Machine-learning estimates, not calculations

rubidium hexachlorotellurate (111) [Fm-3m] on lithium sulfide (111) [Fm-3m] by surrogate r2SCAN+rVV10 → work of separation per unit area 0.3 J m⁻²
Pm-3m HfIr3(110) on Pnma Sb2S3(100) by surrogate r2SCAN+rVV10 (remark: this method failed a lab check: work of separation) → work of separation per unit area 2.6 J m⁻²